# Surrogate-model predictions for possibly hypothetical materials

We ran ML-r2SCAN on V3Co4Ni16Ir8Ru2 (C2/m) and found that its bandwidth of hyperbolic dispersion is 0.00 eV. When TaPdZn2 (Pnma) is calculated with ML-r2SCAN, the interband imaginary permittivity ε″ at 5 eV is 10. We ran ML-r2SCAN+U on RbVSrO4 (Imma) and found that its valence-band separation Ev1 − Ev2 within the VBM spin channel is 0.01 eV. When AmSbO4 (C2/c) is calculated with ML-r2SCAN, the frequency of the highest longitudinal optical (LO) mode at the Γ point is 710 1/cm. When Cu2MgI4 (P-42m) is calculated with ML-r2SCAN+rVV10 shifted to the HSE06 gap, the predicted absorption edge offset above Eg is 0.07 eV. When Y2CoPdZn (Imm2) is calculated with ML-r2SCAN, the interband imaginary permittivity ε″ at 0.75 eV is 47. When Ti9Al6Ga14Cu (C2) is calculated with ML-r2SCAN, the unscreened Drude plasma energy is 3.0 eV. When NaSrCoF6 (P21/c) is calculated with ML-r2SCAN+U, the 44 component of the elastic stiffness tensor in Voigt notation is 28 GPa. We ran ML-r2SCAN on RbZr (P21/c) and found that its intensity of the strongest IR band is 95 km/mol. When La3YSn2Bi2S10 (Pnma) is calculated with ML-r2SCAN, the strongest infrared line wavenumber is 160 1/cm. When La2Au4GaGe3 (C2) is calculated with ML-r2SCAN, the bandwidth of hyperbolic dispersion is 0.00 eV. When LaGa2Ir4OsPt2 (Cmmm) is calculated with ML-r2SCAN, the theoretical density is 16 g/cc. We ran ML-r2SCAN+U on CuPtGe2O7 (Cmmm) (at 300 K) and found that its κph with boundary scattering for 100 nm grains is 14 W/m·K. We ran ML-r2SCAN on the (110) facet of MgSiB6 (Cmce) and found that its predicted electronic band gap of the surface is 0.4 eV. We ran ML-r2SCAN on ZrS2Ni9 (R-3m) and found that its phonon free energy Fph(1000 K) is -336 meV per atom. We ran ML-r2SCAN on Ba3Pd4As4 (F-43m) and found that its interband imaginary permittivity ε″ at 0.75 eV is 20. When monoclinic HfSe3 (001) on an orthorhombic TiSi (210) substrate is calculated with ML-r2SCAN+rVV10, the shortest distance across the interface is 2.5 angstrom. When Y2GaLa2 (P-6c2) is calculated with ML-r2SCAN, the DOS at EF is 0.8 per eV per atom. When the (010) surface of Ac2S3 (Pnma) (from the bulk band edges) is calculated with ML-r2SCAN+rVV10, the electron affinity χ is 3.3 eV. When Br_O in silver vanadium phosphorus oxide (P-1) (under the most favorable growth conditions for the defect) is calculated with ML-r2SCAN with HSE06 band edges (remark: further charges may be stable), the formation energy at the VBM for charge state -1 is 5.1 eV. When ordered ZnTe0.5S0.5 (I-42d) is calculated with ML-r2SCAN+rVV10, the 11 component of the elastic stiffness tensor in Voigt notation is 90 GPa. We ran ML-r2SCAN+rVV10 on Sn3CaI8 (R-3m) and found that its electron effective mass mn* (density of states) is 0.7 mₑ. When a-GeO2-HfO2-TiO2-Bi2O3 (32.5 mol% HfO2, 16.2 mol% TiO2 and 1.5 mol% Bi2O3, balance GeO2) is calculated with ML-r2SCAN+rVV10 (remark: a learned potential made the glass), the avg. CN of cations is 5.1. When LiInGe (F-43m) is calculated with ML-r2SCAN, the DOS-weighted average phonon frequency ωav is 183 1/cm.